ML-r²SCAN+U on a learned potential's paths predicts that Mg migration by the vacancy mechanism in Mg2VO4 (space group I41/amd) (charge: 2, path: the easiest) has an E_mig of 0.67 eV. ML-r²SCAN+rVV10 predicts that ScVO4 (100) on Y2SiO5 (10-1) (remark: this method failed a lab check) has a work of interfacial separation of 1.36 J/m2.